A fitted model's guesses (not first-principles results).

an ML model of a learned potential predicts that amorphous Sb27Te47S26 has a density ρ of 5.3 g/cc.

an ML model of a learned potential gives Ge0.44As0.04Se0.45S0.07 glass a density ρ of 4.4 g/cc.

an ML model of a learned potential predicts that amorphous Mg53Si47 oxynitride with 12% N has a density ρ of 2.7 g/cc.

an ML model of a learned potential gives melt-quenched amorphous Al-Sc-Si-Mg-O (cation ratio Al:Sc:Si:Mg = 62:14:13:11) a density ρ of 2.9 g/cc.

an ML model of a learned potential gives Ge0.07Sb0.12S0.81 glass a density ρ of 2.7 g/cc.

an ML model of a learned potential predicts that Si0.49Al0.47Ti0.04O1.765 glass has a density ρ of 2.5 g/cc.

an ML model of a learned potential gives amorphous Te30Sb16S54 a density ρ of 4.2 g/cc.

an ML model of a learned potential predicts that Si0.57La0.25Ti0.11Mg0.07O1.805 glass has a density ρ of 3.6 g/cc.